Surrogate-model predictions

ML-estimated r2SCAN+rVV10 run on P63mc BeO(10-10) on P42/ncm AuI(001) finished: work of separation = 0.28 J/m²